Estimated by a model fitted to DFT

We ran surrogate r2SCAN+rVV10 on P63/mmc ZrNi3(0001) on P-3m1 ZrTe2(0001) and found that its work of separation is 1.49 J/m².
When the cubic V3Sn (100)/hexagonal tantalum diboride (0001) interface is calculated with surrogate r2SCAN+rVV10, the work of separation is 4.37 J/m².
We ran surrogate r2SCAN+rVV10 on the WC-type molybdenum phosphide (10-10)/δ-Ni2Si (100) interface and found that its work of separation is 3.43 J/m².
When R-3c InF3(0001) on P63/mmc BaAgP(0001) is calculated with surrogate r2SCAN+rVV10, the work of separation is 1.2 J/m².
When the tetragonal CuAu (101)/cubic cadmium sulfide (110) interface is calculated with surrogate r2SCAN+rVV10 (remark: this method failed a lab check: work of separation), the work of separation is 1.05 J/m².
We ran surrogate r2SCAN+rVV10 on a film of potassium (110) on zirconium nitride (001) (remark: this method has passed no lab check, and failed one on pairs that react) and found that its work of separation is 0.54 J/m².
We ran surrogate r2SCAN+rVV10 on the cubic strontium chloride (111)/trigonal germanium dioxide (10-11) interface and found that its work of separation is 0.75 J/m².
We ran surrogate r2SCAN+rVV10 on a film of cobalt aluminide (110) on lanthanum scandate (100) (remark: this method failed a lab check: a work of adhesion's change between two substrates) and found that its work of separation is 1.45 J/m².